Rough figures, taken from calculations and perturbed at random.

With approximate r2SCAN meta-GGA, the dopant energy at the interface relative to that in bulk GaAs for interfacial Sn occupying Ga or In lattice sites in the In<sub>0.25</sub>Ga<sub>0.75</sub>As/GaAs(001) heterostructure (0.78·10¹⁴ at./cm²) is -0.11 eV.
Within the approximate r2SCAN meta-GGA approximation, the dopant energy at the interface relative to that in bulk GaAs for Li as an interstitial at the interface of GaAs on Ge(001) (0.78×10¹⁴ per cm²) takes the value -0.22 eV.
For interfacial Bi occupying As or P lattice sites in the In<sub>0.5</sub>Ga<sub>0.5</sub>As/InP(001) heterostructure (0.72·10¹⁴ at./cm²), approximate r2SCAN meta-GGA gives the dopant energy at the interface relative to that in bulk In<sub>0.5</sub>Ga<sub>0.5</sub>As as about 0.10 eV.
The approximate r2SCAN meta-GGA number for the dopant energy at the interface relative to that in bulk In<sub>0.5</sub>Al<sub>0.5</sub>P of the copper interstitial at the interface between In<sub>0.5</sub>Al<sub>0.5</sub>P and the In<sub>0.5</sub>Ga<sub>0.5</sub>P(001) substrate (0.78·10¹⁴ at./cm²) is about -0.02 eV.
With the approximate HSE06 hybrid DFT functional, the dopant segregation energy (interface minus Si bulk) for interstitial hydrogen at the interface of Si<sub>0.5</sub>Ge<sub>0.5</sub> grown on (111)-oriented silicon (1.95·10¹⁴ at./cm²) (remark: the alloy is an ordered stand-in) works out to about -0.06 eV.
For interfacial Be occupying Al or Ga lattice sites in the Al<sub>0.25</sub>Ga<sub>0.75</sub>As/GaAs(001) heterostructure (1.56·10¹⁴ at./cm²), we find the approximate HSE06 hybrid DFT dopant energy at the interface relative to that in bulk GaAs to be about 0.1 eV.
Based on approximate r2SCAN meta-GGA, the dopant energy at the interface relative to that in bulk GaAs for interfacial Sc occupying Ga or In lattice sites in the In<sub>0.5</sub>Ga<sub>0.5</sub>P/GaAs(001) heterostructure (0.78·10¹⁴ at./cm²) is estimated at -0.37 eV.
Within approximate HSE06 hybrid DFT, the dopant energy at the interface relative to that in bulk GaAs for Cu as an interstitial at the interface of Al0.5Ga0.5As on GaAs(001) (1.56×10¹⁴ per cm²) comes to -0.14 eV.
Here the dopant energy at the interface relative to that in bulk In<sub>0.5</sub>Ga<sub>0.5</sub>As for interfacial Fe occupying Ga or In lattice sites in the In<sub>0.5</sub>Ga<sub>0.5</sub>As/InP(001) heterostructure (1.43·10¹⁴ at./cm²) is given by approximate r2SCAN meta-GGA as 0.0 eV.
In approximate HSE06 hybrid DFT, the dopant segregation energy (interface minus Si bulk) associated with Sb_Ge or Sb_Si at the Ge/Si(001) interface (1.69·10¹⁴ at./cm²) is about 0.00 eV.
